# Neural-network predictions for possibly hypothetical materials (not first-principles results)

ML-RPBE run on Ru7RhAs12(102) (P-4) finished: E_ads(N) from RPBE = 0.87 eV
ML-r2SCAN+U run on V6Mo2O13F11 (Cmm2) finished: m_e* = 2.43 m_0
ML-r2SCAN+rVV10 run on cubic CdSe (100)/orthorhombic GeAsSe (001) (remark: this method failed a lab check) finished: ideal work of separation (W_sep) = 0.29 J m⁻²
ML-OFR2 run on Hf6Mg3Sc3ZnRh3 (R3m) finished: enthalpy of formation = -0.37 eV atom⁻¹
ML-r2SCAN+rVV10 run on tetragonal TeO2 (110)/SiO2 (110) [I-42d] (remark: this method failed a lab check) finished: ideal work of separation (W_sep) = 1.75 J m⁻²
ML-r2SCAN with HSE06 band edges run on La2Ti4O11 (P63), O_La, in the growth environment that most promotes this defect (remark: further charges may be stable) finished: E_form (E_F at midgap) = 3.62 eV
ML-r2SCAN run on HfRhB5 (P4/mmm) finished: bare plasma frequency ω_pl = 5.12 eV
ML-r2SCAN run on BaMnN (P4/mmm) finished: enthalpy of formation = -0.60 eV atom⁻¹
ML-r2SCAN run on Sr2PuGa3Ni4Ge4 (P4mm) finished: predicted E_gap = 0.00 eV
ML-HSE06+SOC run on InxGa1−xAs (x = 0.25)/Hg0.3125Mg0.6875Se0.1875Te0.8125 grown on InAs(110) (remark: this method failed a lab check) finished: conduction band step from In0.25Ga0.75As to Hg0.3125Mg0.6875Se0.1875Te0.8125 = 1.08 eV
ML-r2SCAN run on BaRh3Sb2 (C2/m) finished: bare plasma frequency ω_pl = 2.35 eV
ML-HSE06 run on Sc3SbTe2 (C2/c) finished: predicted E_gap = 0.00 eV
ML-r2SCAN+rVV10 run on Er3GaTe2 (Immm) finished: enthalpy of formation = -1.28 eV atom⁻¹
ML-HSE06 run on La2SiO5(10-1) (P21/c), from the bulk band edges finished: ionization energy = 7.04 eV
ML-r2SCAN+rVV10, without spin-orbit coupling, over all directions run on K2MnRh2S6 (C2/m) finished: m_e* = 2.46 m_0
ML-r2SCAN run on Tm4Mg2Cr4P2C3 (P-6m2) finished: electrical resistivity at 300 K = 84 μΩ·cm
ML-r2SCAN run on RbNa2InN2(110) (I4/mmm) finished: γ_surf = 0.48 J m⁻²
ML-r2SCAN run on amorphous SiO2/HfO2 with an oxide layer of 75% La and 25% Nb (remark: a learned potential made the glass; this method failed a lab check; the HfO2 is largely crystalline) finished: gate threshold voltage shift = -0.504 V
ML-r2SCAN+rVV10 run on Rh (100)/1L MoSSe (S side down) finished: W_ad (unrelaxed) = 1.87 J m⁻²
ML-r2SCAN+rVV10 run on Be2GeTe4 (P-42c) finished: predicted E_gap = 0.14 eV
ML-r2SCAN run on Au (Fm-3m), dilute Ga solute finished: enthalpy of solution from the pure element = -0.22 eV
ML-r2SCAN run on Zn4As6ON12 (I-43m), pair of N_O and O_N antisite defects, charge: 0 finished: energy cost of swapping two nearby atoms = 0.95 eV
ML-r2SCAN run on melt-quenched amorphous Co48Ni21Nb14Si17 (remark: a learned potential made the glass; the modulus is about 15% above a fully relaxed glass's) finished: E = 163 GPa
ML-r2SCAN run on ZnPtAsS2 (Cmc21), V_S^×, in the sulfur-rich limit finished: defect formation energy = 1.67 eV
ML-r2SCAN+rVV10 run on Bi (01-12)/1L Sb2Te3 finished: W_ad (unrelaxed) = 0.36 J m⁻²
ML-r2SCAN+rVV10 run on glassy Hf0.53Ba0.47O0.512N0.679 (remark: a learned potential made the glass) finished: density ρ = 7.24 g/cc
ML-r2SCAN run on Sc5Al3Ga3Ir3Pt4 (P3m1) finished: shear elastic modulus = 58 GPa
ML-r2SCAN+U run on Sr3Fe2IrO9 (C2/m) (remark: without LO-TO splitting) finished: highest optical phonon frequency at Γ = 776 1/cm
ML-r2SCAN+U and HSE06 run on KLiTiF5 (P4/nmm) finished: ε_s = 7.1
ML-r2SCAN+rVV10 run on tetragonal CuGaS2 (110)/orthorhombic AlTaO4 (010) (remark: this method failed a lab check) finished: ideal work of separation (W_sep) = 0.78 J m⁻²
ML-r2SCAN run on Mg3In2Te6 (R3) finished: ε_∞ (r2SCAN) = 6.43
ML-r2SCAN run on DyPd8Sc2(10-1) (C2/m) finished: r2SCAN-calculated hydrogen adsorption energy ΔE_H = -0.62 eV